In contrast, DyCo2B2C has an ML-estimated C33 of 349 gigapascals.